Estimates for ideal, clean interfaces

Pm-3n V3Sb(100) on P4132 Ta3Al2C(110); ML-predicted r2SCAN+rVV10; ideal work of separation: 4.1 J/m2
P-6m2 ZrTe(11-20) on Pmmn CuTe(001); ML-predicted r2SCAN+rVV10; ideal work of separation: 0.9 J/m2
monoclinic NbTe₂(101̄)/fcc Ag(110); ML-predicted r2SCAN+rVV10; ideal work of separation: 0.8 J/m2
fcc Ag(100)/cubic AlAs(100); ML-predicted r2SCAN+rVV10 (remark: this method failed a lab check: work of separation); ideal work of separation: 1.3 J/m2
cubic LaRu₂(111)/hexagonal PbI₂(0001) [4H polytype]; ML-predicted r2SCAN+rVV10 (remark: this method failed a lab check: work of separation); ideal work of separation: 1.1 J/m2
Sn(100) on Nb2C(01−11) (anti-CdI2 structure); ML-predicted r2SCAN+rVV10 (remark: this method has passed no lab check, and failed one on pairs that react); ideal work of separation: 2.3 J/m2
orthorhombic Rb₂PtS₂(011)/rhombohedral Bi₂Se₃(0001); ML-predicted r2SCAN+rVV10; ideal work of separation: 0.3 J/m2
hexagonal Nb₂AlC(0001)/orthorhombic Ta₅B₆(010); ML-predicted r2SCAN+rVV10; ideal work of separation: 6.3 J/m2
P63/mmc Ti2AlC(0001) on I4/mcm Hf2Si(101); ML-predicted r2SCAN+rVV10; ideal work of separation: 3.8 J/m2
Im-3m Fe(110) on C2/m Y2Si2O7(010); ML-predicted r2SCAN+rVV10 (remark: this method failed a lab check: work of separation); ideal work of separation: 0.8 J/m2
hexagonal Cr₂AlC(101̄0)/rock-salt LiI(100); ML-predicted r2SCAN+rVV10 (remark: this method failed a lab check: work of separation); ideal work of separation: 0.3 J/m2
I-42d ZnSiAs2(101) on Pnma BiCuS2(001); ML-predicted r2SCAN+rVV10; ideal work of separation: 0.4 J/m2